Surrogate-model predictions

Crystal, Space group, Case, Method, Result
wurtzite GaN, P63mc, interstitial C next to interstitial Ga, ML-estimated HSE, "association energy (neutral pair from neutral constituents, energy cost of separating the pair) 2.78 eV"
beta-Si3N4, P63/m, Ag on Si's site next to Zr on Si's site, ML-HSE, "association energy (Ag_Si[0] + Zr_Si[0] -> (Ag_Si–Zr_Si)[0], energy cost of separating the pair) 0.34 eV"
romarchite (SnO), -, (Mg_Sn + V_O) complex, estimated HSE, "association energy (Fermi level in the middle of the gap, energy cost of separating the pair) 0.72 eV"
zinc-blende GaSb, F-43m, Ti on Ga's site next to interstitial Na, ML-estimated HSE, "association energy (Ti_Ga[1+] + Na_i[1+] -> (Ti_Ga–Na_i)[2+], energy cost of separating the pair) -0.19 eV"
hexagonal La2O3, -, (Sn_La + O_i) complex, surrogate HSE, "association energy (Sn_La[1+] + O_i[2-] -> (Sn_La–O_i)[1-], energy cost of separating the pair) 0.88 eV"
hexagonal BN, -, (Ge_B + N_i) complex, ML-HSE, "association energy (Fermi level at the valence band maximum, energy cost of separating the pair) -0.92 eV"
wurtzite AlN, P63mc, (K_i + Mn_i) complex, estimated HSE, "association energy (K_i[1+] + Mn_i[2+] -> (K_i–Mn_i)[3+], energy cost of separating the pair) -0.77 eV"
monoclinic HfO2, P21/c, (Ag_Hf + In_Hf) complex, ML-HSE, "association energy (Ag_Hf[2-] + In_Hf[1-] -> (Ag_Hf–In_Hf)[3-], energy cost of separating the pair) -0.17 eV"
4H-SiC, P63mc, (Sb_C + O_i) complex, ML-HSE, "association energy (Fermi level in the middle of the gap, energy cost of separating the pair) 0.12 eV"
wurtzite ZnO, -, (Sn_Zn + Cl_i) complex, surrogate HSE, "association energy (neutral pair from neutral constituents, energy cost of separating the pair) 0.06 eV"
zinc-blende Si0.5Ge0.5, -, "(Cr_i + Ni_i) complex, compositionally ordered alloy", ML-predicted HSE, "association energy (Fermi level at the valence band maximum, energy cost of separating the pair) 0.15 eV"
β-Ga2O3, C2/m, N on O's site next to interstitial F, ML-estimated HSE, "association energy (N_O[1+] + F_i[0] -> (N_O–F_i)[1+], energy cost of separating the pair) 1.33 eV"
zinc-blende InP, F-43m, (B_In + B_In) complex, surrogate HSE, "association energy (Fermi level in the middle of the gap, energy cost of separating the pair) -0.24 eV"
α-Al2O3, R-3c, (Ta_Al + Li_i) complex, ML-estimated HSE, "association energy (Fermi level at the valence band maximum, energy cost of separating the pair) -0.73 eV"
wurtzite BeO, P63mc, (C_O + H_i) complex, ML-estimated HSE, "association energy (neutral pair from neutral constituents, energy cost of separating the pair) 5.61 eV"
InGaZnO4, P2/m, "(Sr_Ga + Ta_Ga) complex, compositionally ordered alloy", ML-predicted HSE, "association energy (Fermi level at the conduction band minimum, energy cost of separating the pair) 0.83 eV"
2H-MoS2, -, (Ba_Mo + V_Mo) complex, ML-estimated HSE, "association energy (Fermi level at the valence band maximum, energy cost of separating the pair) 3.01 eV"
bixbyite In2O3, -, (Mo_In + N_i) complex, ML-estimated HSE, "association energy (Mo_In[2+] + N_i[1-] -> (Mo_In–N_i)[1+], energy cost of separating the pair) 1.86 eV"
diamond cubic Si, Fd-3m, vacancy of Si next to interstitial N, ML-HSE, "association energy (Fermi level at the conduction band minimum, energy cost of separating the pair) 2.32 eV"
zinc-blende ZnSe, F-43m, (Sc_Zn + K_i) complex, estimated HSE, "association energy (neutral pair from neutral constituents, energy cost of separating the pair) -0.29 eV"
sinoite (Si2N2O), -, (As_Si + Ge_Si) complex, ML-predicted HSE, "association energy (Fermi level at the valence band maximum, energy cost of separating the pair) 0.08 eV"
hexagonal GeO2, -, (F_i + Ni_i) complex, ML-predicted HSE, "association energy (Fermi level at the conduction band minimum, energy cost of separating the pair) 0.41 eV"
α-quartz SiO2, -, (Cu_i + Cu_i) complex, ML-predicted HSE, "association energy (Cu_i[1+] + Cu_i[1+] -> (Cu_i–Cu_i)[2+], energy cost of separating the pair) -0.91 eV"
cubic Sc2O3, -, (Mg_Sc + Sb_Sc) complex, ML-predicted HSE, "association energy (Mg_Sc[1-] + Sb_Sc[2+] -> (Mg_Sc–Sb_Sc)[1+], energy cost of separating the pair) 0.63 eV"
zircon-type HfSiO4, -, (F_O + W_Si) complex, ML-estimated HSE, "association energy (F_O[1-] + W_Si[2-] -> (F_O–W_Si)[3-], energy cost of separating the pair) 1.27 eV"
zinc-blende GaAs, F-43m, Sb on Ga's site next to interstitial Li, ML-HSE, "association energy (Sb_Ga[2+] + Li_i[1+] + 2 e⁻ -> (Sb_Ga–Li_i)[1+], energy cost of separating the pair) -0.05 eV"
ordered Hf0.5Zr0.5O2, Pc, "(Y_Hf + Na_i) complex, compositionally ordered alloy", surrogate HSE, "association energy (neutral pair from neutral constituents, energy cost of separating the pair) 4.97 eV"
monoclinic ZrO2, P21/c, (Zn_Zr + O_i) complex, estimated HSE, "association energy (Fermi level at the host's own trapped hole's level, energy cost of separating the pair) 0.82 eV"
cubic diamond (C), -, (Al_C + Zn_C) complex, ML-predicted HSE, "association energy (Al_C[1-] + Zn_C[0] -> (Al_C–Zn_C)[1-], energy cost of separating the pair) 2.96 eV"
anatase TiO2, -, (Mn_Ti + V_O) complex, estimated HSE, "association energy (Fermi level in the middle of the gap, energy cost of separating the pair) 0.05 eV"
2H-WSe2, -, (Ti_W + V_W) complex, ML-HSE, "association energy (neutral pair from neutral constituents, energy cost of separating the pair) 0.89 eV"
tetragonal SrTiO3, -, (B_Sr + Sn_Sr) complex, ML-predicted HSE, "association energy (B_Sr[1+] + Sn_Sr[0] -> (B_Sr–Sn_Sr)[1+], energy cost of separating the pair) 0.45 eV"